| crystal | space group | system | theory | remark | result |
|---|---|---|---|---|---|
| InAlAs2(110)–Nb2AlC interface | - | - | ML-r²SCAN | - | interfacial energy per unit area (γ_int) 0.70 J/m2 |
| monoclinic O6SSc2Ta2Te(0 0 1) | No. 14 | - | ML-r2SCAN+rVV10 | - | valence band maximum below the vacuum level 6.13 eV |
| ML PdSe2 on a 1T-TaSe2 electrode | - | - | ML-r2SCAN+rVV10 | - | ideal work of separation (unrelaxed) 0.28 J/m2 |
| 3C-SiC(100)–Zr5Si3 interface | - | - | ML-r²SCAN | - | interfacial energy per unit area (γ_int) 1.99 J/m2 |
| a-La0.5Hf0.33Na0.17O0.997N0.332 | - | - | ML-r2SCAN with HSE06's shift | a learned potential made the glass; this method failed a lab check | predicted optical gap E_opt from Tauc extrapolation 3.43 eV |
| Al58Ni42 amorphous alloy (at.%) | - | - | ML-r²SCAN | a learned potential made the glass; the modulus is about 15% above a fully relaxed glass's | elastic modulus (E) 133 GPa |
| monoclinic Eu2MoO6 | No. 15 | - | ML-r²SCAN | without LO-TO splitting | top zone-centre optical mode 860 cm⁻¹ |
| rhombohedral Hf5Hg3Ta14Zr7 | No. 166 | - | ML-r²SCAN | - | electrical resistivity at 300 K 125 μΩ·cm |
| orthorhombic IrTi(1 1 1) | No. 63 | - | ML-r²SCAN | - | electron work function 4.33 eV |
| film of KAuO2(011) (Pmmm) on MgO(100) (Fm-3m) | - | - | ML-r2SCAN+rVV10 | this method failed a lab check | separation work 0.55 J/m2 |
| tetragonal AlBa6Bi4 | No. 128 | - | ML-r2SCAN+rVV10 | - | bulk modulus B 26.5 GPa |
| orthorhombic Au3Bi2Ga(0 1 0) | No. 44 | - | ML-r²SCAN | - | E_surf 0.47 J/m2 |
| tetragonal In4PdPuTl | No. 123 | - | ML-r²SCAN | - | modulus of rigidity 29.5 GPa |
| amorphous As60Si17Ga16Hf7 oxide | - | - | ML-r2SCAN+rVV10 | a learned potential made the glass | elastic modulus (E) 53 GPa |
| cubic cadmium monoxide (CdO) | No. 225 | substitutional calcium impurity at the cadmium site (Ca_Cd) | ML-HSE | further charges may be stable | ε(+1/0) − Ev 0.01 eV |
| Ni2HfO4 | I41/amd | - | ML-r2SCAN+U+rVV10 | - | modulus of rigidity 53 GPa |
| SnP4O12 | Pbcn | - | ML-HSE | - | ε∞ 2.42 |
| rhombohedral Si3Te4(0001) | No. 166 | - | ML-r²SCAN | - | r²SCAN adsorption energy of H 0.57 eV |
| BaY/a-HfO2 interface, interfacial oxygen 7 nm⁻² | - | - | ML-r²SCAN | a learned potential made the glass; this method failed a lab check | Φm,eff 3.26 eV |
| orthorhombic Mg3P4Si | No. 62 | - | ML-r²SCAN | - | E_f -0.50 eV atom⁻¹ |
| hexagonal AlGe14Mn14Tm2 | No. 191 | - | ML-r2SCAN, quasi-harmonic to first order | - | mean linear thermal expansion coefficient at room temperature from r2SCAN 13.3 10⁻⁶/K |
| hexagonal titanium (Ti) | No. 194 | Mn as a dilute alloying solute | ML-r²SCAN | - | E_sol relative to the pure solute element 0.12 eV |
| tetragonal CsKPSbZn(1 0 1) | No. 129 | - | ML-r2SCAN+rVV10 | - | electron work function 2.15 eV |
| Na2Sr3P4 | P21/c | (100) surface | an ML model of the study of adsorption in HSE06+D4 (starting from r2SCAN's structures) | - | oxygen adsorption energy E_ads at the HSE06-D4 level -0.48 eV |